a-SiO2/a-HfO2 (oxide layer: 75% Pr + 25% Sc) by ML-r2SCAN meta-GGA (remark: a learned potential made the glass; this method failed a lab check; the HfO2 is largely crystalline) -> change in threshold voltage -0.518 V
Sb(0001) on MgTiO3(0001) (ilmenite structure) by ML-r²SCAN+rVV10 with HSE06 band edges -> n-type barrier height 2.99 eV
orthorhombic ZnGa2P2Te in C222 by ML-r2SCAN meta-GGA -> E_form -0.46 eV atom⁻¹
tetragonal NH4AuMoSe4 in I-4 by ML-r²SCAN+rVV10 -> hole effective mass m_p* 1.51 m₀
monoclinic MoP2O6 in P21/m by ML-HSE06 hybrid DFT -> predicted E_g 3.35 eV
S62As15Se14Mg9 glass by ML-r²SCAN+D3 (remark: a learned potential made the glass) -> energy of formation (E_form) -0.14 eV atom⁻¹
β-Y2O3/β-Al0.75Ga1.25O3 on β-In0.5Ga1.5O3(010) by an ML model of a dielectric-dependent hybrid with spin–orbit coupling (remark: this method failed a lab check) -> hole barrier from the first layer into the second layer -0.10 eV
Nd3Gd9N4O12 in C2 by ML-r2SCAN meta-GGA -> E_form -3.09 eV atom⁻¹